Approximate values: calculated results with some random noise added.

In this work, the ΔE relative to the closest pair (lowest found, q = +2, d = 3.23 Å) for the Sn_Ga–S_N pair in hexagonal GaN at the approximate r²SCAN level is about -0.39 eV.
The approximate r²SCAN functional places the ΔE relative to the closest pair (lowest found, q = 0, d = 3.73 Å) for the S_N–Ca_Ga pair in alpha-GaN at -0.09 eV.
The approximate r²SCAN data give the ΔE relative to the closest pair (lowest found, q = +1, d = 3.23 Å) for the F_N–Cd_Ga pair in wurtzite GaN as 0.6 eV.
Within the approximate r²SCAN approximation, the ΔE relative to the closest pair (lowest found, q = +3, d = 4.33 Å) for the V_O–Sb_Ge pair in rutile GeO2 takes the value -0.7 eV.
Estimated ΔE relative to the closest pair (lowest found, q = 0, d = 4.36 Å) for the C_Si–C_Si pair in 3C-CSi (F-43m) (approximate r²SCAN): about -0.11 eV.
Based on approximate r²SCAN, the ΔE relative to the closest pair (lowest found, q = +1, d = 4.49 Å) for S on O's site next to Si on Ga's site in beta-Ga2O3 (C2/m) is estimated at about -0.39 eV.
The table lists the approximate r²SCAN ΔE relative to the closest pair (lowest found, q = +3, d = 3.79 Å) for the V_O–Ga_Zn pair in wurtzite OZn (P63mc) as -0.66 eV.
Approximate r²SCAN | the Nb_Mo–Cl_S pair in 2H-MoS2 | ΔE relative to the closest pair (lowest found, q = 0, d = 5.08 Å) | about 0.41 eV
In this work, the ΔE relative to the closest pair (lowest found, q = -3, d = 4.74 Å) for the V_Hf–F_O pair in monoclinic HfO4Zr (Pc, alloy in an ordered configuration) (remark: F_O–v_Hf can rearrange into a lower defect) at the approximate r²SCAN level is 0.9 eV.
The short answer is that the approximate r²SCAN ΔE relative to the closest pair (lowest found, q = 0, d = 4.76 Å) for the N_O–F_O pair in rutile O2Sn is about 0.46 eV.
This section concerns the Sn_Si–Se_Si pair in diamond cubic Si (Fd-3m), whose ΔE relative to the closest pair (lowest found, q = +2, d = 3.85 Å) in approximate r²SCAN is about 0.2 eV.
